Machine-learning estimates, not calculations

compound & theory & remark & work of separation [J/m^2] \\
\hline
SnF$_3$ (110) deposited on cubic GeTe (110) & surrogate r²SCAN+rVV10 & - & 0.34 \\
Ti$_2$GaN (0001) deposited on NdPO$_4$ (010) & surrogate r²SCAN+rVV10 & this method failed a lab check: work of separation & 1.68 \\
Bi$_2$Ir$_2$O$_7$ (111) deposited on Rb$_2$PtS$_2$ (011) & surrogate r²SCAN+rVV10 & this method failed a lab check: work of separation & 0.8 \\
P3121 IrGe4(0001) on P21/m V2O5(001) & surrogate r²SCAN+rVV10 & this method failed a lab check: work of separation & 1.11 \\
Ag$_2$SO$_4$ (001) deposited on K$_2$S (111) & surrogate r²SCAN+rVV10 & - & 0.46 \\
InP (110) deposited on MgWO$_4$ (110) & surrogate r²SCAN+rVV10 & - & 0.45 \\
Ca$_3$AsN (110) deposited on Si (111) & surrogate r²SCAN+rVV10 & - & 1.69 \\
BaTe$_3$ (100) deposited on Th$_2$N$_2$Te (101) & surrogate r²SCAN+rVV10 & - & 0.55 \\
TiH$_2$ (101) deposited on MnPt (101) & surrogate r²SCAN+rVV10 & - & 2.77 \\
V$_2$C (110) deposited on PdCoO$_2$ (01$\bar{1}$2) & surrogate r²SCAN+rVV10 & - & 4.26 \\
Fm-3m ZrO2(110) on F-43m AlAs(110) & surrogate r²SCAN+rVV10 & - & 1.29 \\
Zr$_3$Te (110) deposited on Sr$_3$Ti$_2$O$_7$ (001) & surrogate r²SCAN+rVV10 & this method failed a lab check: work of separation & 2.1 \\